Estimates, from a fitted model

For each compound: ML-estimated bulk modulus K [GPa]; ML-estimated Debye temperature [K]; ML-estimated thermal conductivity [W m⁻¹ K⁻¹]; ML-estimated enthalpy of formation [eV atom⁻¹]
Sn4SiC4 125 430 23 0.43
Al2Si0.935O4.45F1.55H0.408 156 817 6.9 -3.36
FeEuGe3 73 281 9 -0.46
Y0.7La0.3Sb 61 256 2.4 -1.29
Pb2S 34.6 132 4.3 -0.31
Sn3AsSe7 [Imm2] 30.1 182 0.9 -0.34
Nd0.95La0.05 [P63/mmc, hexagonal] 32.3 160 10 -0.06
TiW2O8 79 336 3.7 -2.46